{"compound": "Si19S8", "space_group": "R3c", "method": "ML-r2SCAN", "electron effective mass m* [m0]": 0.62}
{"compound": "NaAgCu2O4", "space_group": "P2/m", "system": "(110) surface", "method": "ML-r2SCAN", "work function Φ [eV]": 5.09}
{"compound": "Sr6Zn23P4Ru3", "space_group": "Fm-3m", "system": "neutral Sr vacancy, Sr-rich", "method": "ML-r2SCAN", "formation energy E_f [eV]": 2.21}
{"compound": "Cu2GeS4Zn", "space_group": "I-42m", "method": "ML-r2SCAN", "average linear thermal expansion coefficient at 300 K [10⁻⁶/K]": 9.9}